| formula | space group | case | functional | remark | result |
|---|---|---|---|---|---|
| amorphous Ge30Al28Ga7Te35 | - | - | ML-r²SCAN+D3 | a learned potential made the glass | formation energy -0.29 eV/atom |
| monolayer GeS on Pb(111) | - | - | ML-r²SCAN+rVV10 | - | unrelaxed work of separation 0.45 J/m² |
| FeCr2SeS3 | Cm | at 300 K | ML-r²SCAN+rVV10 | - | isotopically pure lattice thermal conductivity 3.6 W/(m K) |
| glassy SiB0.103N0.621 (2.894 g/cc) | - | - | ML-r²SCAN+rVV10 | a learned potential made the glass | formation energy -0.49 eV/atom |